Estimates, from a fitted model

Table. ML-estimated volume per atom [Å³].
Be<sub>4</sub>Fe<sub>4</sub>Li<sub>2</sub>O<sub>17</sub>Ti<sub>3</sub>: 9.74
Na<sub>4</sub>WSe<sub>3</sub>O<sub>14</sub>: 14.15
Si<sub>2</sub>N<sub>2</sub>ClO<sub>2</sub>: 16.50
As<sub>10</sub>Au<sub>7</sub>I: 22.5
SnH<sub>14</sub>O<sub>6</sub>S<sub>2</sub>F<sub>4</sub>: 10.02
Ag<sub>9</sub>H<sub>3</sub>NF<sub>9</sub>: 13.74
AgSn<sub>0.54</sub>Bi<sub>0.46</sub>Se<sub>2</sub>: 25.2
Cu0.8Co0.2BiW2O8: 13.01
Ru2Zn2KCl2O24F4: 16.56
GaH4IC3N2: 15.36
C2/m Cs3Cu8Te6: 26.4
GaH<sub>4</sub>I<sub>4</sub>N: 25.4
LiLaFeO3: 12.11
HfTeP: 21.5
Sr<sub>3</sub>Mn<sub>2</sub>As<sub>6</sub>H<sub>2</sub>O<sub>21</sub>: 12.96
Rb<sub>2</sub>AgC<sub>3</sub>S<sub>3</sub>N<sub>3</sub>: 22.9